Calculated results with some random noise added

{"compound": "wurtzite AlN", "system": "first-neighbour pair formed by C at a site normally held by N and C at a site normally held by N", "method": "approximate HSE06", "pair binding energy (C_N(-1) + C_N(-1) → C_N–C_N(-2)) [eV]": -1.02}
{"compound": "beta-Si3N4", "system": "Hf on the Si sublattice next to C occupying one N site", "method": "approximate HSE06", "0/-1 level below the conduction band minimum [eV]": 3.88}
{"compound": "monoclinic HfO2", "space_group": "P21/c", "system": "V_O vacancy beside La in place of one Hf atom", "method": "approximate HSE06", "neutral-state association energy [eV]": 3.89}
{"compound": "SiC", "space_group": "P63mc", "system": "interstitial Zn diffusion, 4H, charge +2", "method": "approximate r2SCAN", "migration energy (within the (0 0 1) plane) [eV]": 1.22}
{"compound": "diamond cubic Si", "system": "Au_Si-Ge_Si complex", "method": "approximate HSE06", "binding energy of the complex formed via Au_Si(0) + Ge_Si(0) → Au_Si–Ge_Si(0) [eV]": -0.16}
{"compound": "c-In2O3", "system": "complex of Mo in place of one In atom and a Si atom occupying an In site", "method": "approximate HSE06", "energy gain upon Mo_In(+2) + Si_In(+1) → Mo_In–Si_In(+3) [eV]": -0.15}
{"compound": "zinc-blende GaAs", "system": "complex of oxygen substituting for arsenic and a zinc atom occupying a gallium site", "method": "approximate HSE06", "remark": "the host may rearrange around O_As(-1)", "binding energy at E_F = the conduction band's bottom [eV]": 0.2}
{"compound": "c-BN", "system": "complex of a Mg_B substitution and a missing N atom", "method": "approximate HSE06", "remark": "v_N can rearrange into a lower defect", "energy lowering upon pairing, Mg_B(-1) + v_N(0) → Mg_B–v_N(-1) [eV]": 3.06}